Machine-learning estimates, not calculations

ML-r²SCAN run on rock-salt TaC, vacancy-mediated Pt diffusion on the C sublattice finished: migration barrier = 3.95 eV
ML-predicted r²SCAN run on anatase TiO₂, Fe diffusing interstitially, +4 charge state finished: migration barrier = 0.99 eV
ML-r²SCAN run on bixbyite Sc₂O₃, vacancy-mediated S diffusion on the O sublattice, neutral finished: migration barrier = 3.06 eV
ML-HSE run on orthorhombic Si₂N₂O, Co diffusing interstitially, +3 charge state finished: migration barrier = 0.67 eV
surrogate r²SCAN run on wurtzite AlN, vacancy-mediated Se diffusion on the N sublattice, neutral finished: migration barrier = 5.13 eV
ML-predicted HSE run on ordered crystalline InGaZnO₄, Nb diffusing interstitially, +3 charge state finished: migration barrier = 1.2 eV
surrogate r²SCAN run on tetragonal SnO, Fe diffusing interstitially, neutral finished: migration barrier = 0.65 eV
estimated HSE run on diamond-cubic C, Hf diffusing interstitially, +2 charge state finished: migration barrier = 3.03 eV